Machine-learning estimates, not calculations

Calculations on a chromium–carbon defect pair (Cr_i–C_Hf) in monoclinic hafnia with surrogate hybrid DFT (HSE06) (remark: shallow levels aren't counted) yield a transition level above valence band (-2/-3) of 4.8 eV.